- rhombohedral LaCeN2 (space group R-3m), neutral V_N, N-rich conditions: ML-r2SCAN E_f 3.42 eV
- trigonal BaAg2S2 (0001) (space group P-3m1): ML-r2SCAN surface energy γ 0.36 J/m^2
- a-Si0.9Y0.1O1.698N0.168: ML-r2SCAN (remark: a learned potential made the glass) estimated electronic gap counting tail states 4.09 eV
- TiB contact to GaN(000-1): ML-r2SCAN interfacial energy per unit area (γ_int) -0.08 J/m^2
- Ca5Ge3 on AlGaN2(000-1): ML-r2SCAN interfacial energy per unit area (γ_int) 1.18 J/m^2
- 2L-ThNBr: ML-r2SCAN+rVV10 (remark: this method failed a lab check) energy per unit area required to separate the layers 0.368 J/m^2
- trigonal Sc3HfCu8 (0001) (space group P3m1): ML-r2SCAN surface energy γ 1.62 J/m^2
- hexagonal V20S11 (10-11) (space group P6_3/mcm): an ML model of the study of adsorption in HSE06 (starting from r2SCAN's structures) Ead of H using HSE06 -1.10 eV